Estimates, from a fitted model

For each compound: ML-estimated modulus of rigidity [GPa]; ML-estimated thermal conductivity [W/(m K)]; ML-estimated highest phonon frequency [cm^-1]; ML-estimated indentation hardness [GPa]
Ru5AsP2: 80, 7.5, 450, 9.8
CeSeO: 40.2, 2.93, 420, 4.93
Rb3BSb2: 6.4, 1.06, 830, 1.11
copper hafnium aluminum carbide (CuHf6AlC4): 111, 15.9, 630, 8.5
V3Mg2Cr10Ta3O32: 81, 3.48, 860, 12.7
Ti3Si0.83Ge0.17C2: 139, 35.7, 680, 3.44
aluminum rhodium carbide (AlRh2C): 89, 25.9, 570, 7.8
iron ruthenium oxide (Fe2RuO4): 58, 5.5, 640, 8.7
TaS (tantalum monosulfide): 99, 25.2, 370, 6.0
Na1.15Li0.85MgSi5O12: 39.2, 2.07, 1200, 7.2
neodymium niobium oxide (NdNb7O19): 52, 1.64, 940, 8.4
lithium oxide (Li3O4): 32.7, 3.19, 890, 2.81